Rough figures, taken from calculations and perturbed at random

Task: estimate the approximate HSE06 result for a complex of substitutional Sn and a Na interstitial in diamond cubic Si.
Answer: binding energy (positive if they attract) (between neutral defects) -0.1 eV

Task: estimate the approximate HSE06 result for a complex of substitutional P and a H interstitial in C (Fd-3m).
Answer: binding energy (positive if they attract) (Fermi level at mid-gap) 0.62 eV

Q: What does approximate r2SCAN give for Mg migration by the interstitial mechanism in BN (F-43m) (zinc-blende, charge +2)?
A: The migration barrier (in all three dimensions) is 1.55 eV.

Task: estimate the approximate r2SCAN result for diffusion of interstitial Zn in HfSiO4 (I41/amd) (zircon-type, 2+ charge state).
Answer: migration barrier (along [0 0 1]) 0.23 eV

Q: What does approximate HSE06 give for diffusion of interstitial Ca in WS2 (P63/mmc) (bulk 2H, 2+ charge state) (remark: r2SCAN's barrier changed by -0.29 eV from the smaller supercell to the larger, so it may not be converged in the cell's size)?
A: The migration barrier (within the (0 0 1) plane) is 1.36 eV.

Q: What does approximate HSE06 give for a complex of S replacing O and interstitial Ga in β-Ga2O3 (C2/m)?
A: The binding energy (positive if they attract) (S_O(0) + Ga_i(+1) → S_O–Ga_i(+1)) is 0.12 eV.

Task: estimate the approximate HSE06 result for a complex of Ga replacing Al and Hf replacing Al in theta-Al2O3.
Answer: binding energy (positive if they attract) (Ga_Al(0) + Hf_Al(-1) → Ga_Al–Hf_Al(-1)) 0.74 eV

Q: What does approximate HSE06 give for a complex of an Al-site vacancy and a H interstitial in zinc-blende AlAs (F-43m) (remark: v_Al–H_i can rearrange into a lower defect; v_Al can rearrange into a lower defect)?
A: The binding energy (positive if they attract) (v_Al(-1) + H_i(-1) → v_Al–H_i(-2)) is 2.36 eV.

Q: What does approximate HSE06 give for Sc on Si's site next to interstitial H in 4H-SiC (P63mc) (remark: at or just beyond a band edge in HSE06)?
A: The transition level above valence band (+1/0) is -0.45 eV.

Q: What does approximate HSE06 give for a complex of Ge replacing Si and an O-site vacancy in alpha-quartz SiO2 (P3221) (remark: the host may rearrange around Ge_Si–v_O(-2))?
A: The transition level below conduction band (-1/-2) is 0.52 eV.

Task: estimate the approximate HSE06 result for a complex of C replacing O and Zr replacing Hf in ferroelectric orthorhombic HfO2.
Answer: binding energy (positive if they attract) (C_O(+1) + Zr_Hf(0) → C_O–Zr_Hf(+1)) 0.23 eV

Task: estimate the approximate HSE06 result for the S–vacancy pair moving on the O sublattice in Y2O3 (Ia-3) (bixbyite, neutral charge state) (remark: At the highest saddle the closed shell isn't the lowest electronic state).
Answer: migration barrier (in all three dimensions) 2.26 eV